Please note that all values here are machine-learned estimates of the indicated method's results, not actual calculations or measurements. Some random noise has been added.

In the case of one Zr atom in place of a host Mo atom immediately neighbouring one F atom in place of a host S atom in MoS2 (P63/mmc), the association energy (energy released on pairing, with all species neutral) from ML-predicted HSE06 is 1.41 eV.
Checked the ML-predicted HSE06 binding energy (separated minus paired, all defects neutral) for BN (F-43m) containing the B monovacancy and an interstitial N atom as nearest neighbours and got 6.9 eV.
Evaluating the neutral-pair binding energy for the C_N substitutional defect and Br at a site normally held by N in adjacent positions in the GaN lattice with ML-predicted HSE06 gives 3.4 eV.
Turning to one Cl atom in place of a host F atom and a single As atom replacing F side by side in fluorite CaF2, the ML-predicted HSE06 neutral binding energy (referenced to the two isolated neutral defects, positive if pairing is favoured) amounts to 0.1 eV.
In the case of Pt at a site normally held by Ga and a vacancy left by a missing Ga atom side by side in zinc-blende GaSb, the pairing energy (isolated neutral defects minus neutral pair, positive if bound) from ML-predicted HSE06 is 0.3 eV.
For ZnO with a single S interstitial sitting right next to substitutional Mg on the Zn site, the ML-predicted HSE06 neutral complex binding energy is 0.92 eV.
Entry for the nearest-neighbour configuration of the As vacancy and substitutional Se on the As site in zinc-blende BAs: ML-predicted HSE06 pair binding energy (energy of the isolated neutral defects minus that of the neutral pair) = 0.6 eV.
ML-predicted HSE06 | a pair of adjacent defects in In2O3 comprising the La_In substitutional defect and the Mn_i defect | neutral complex binding energy | 0.3 eV
Result for Te at a site normally held by O and a single Na atom replacing Si on neighbouring sites in hafnon, HfSiO4, ML-predicted HSE06 level, neutral binding energy (referenced to the two isolated neutral defects, positive if pairing is favoured): 6.8 eV.
Estimated neutral complex binding energy for As substituting for Ce paired with substitutional H on the O site at nearest-neighbour distance in CeO2 (Fm-3m) (ML-predicted HSE06): 2.1 eV.
What does ML-predicted HSE06 give for the binding energy (neutral pair relative to its separate neutral parts, positive if bound) of the 1NN complex of the Mo_i defect with Zr occupying one Ce site in fluorite CeO2? 1.3 eV.
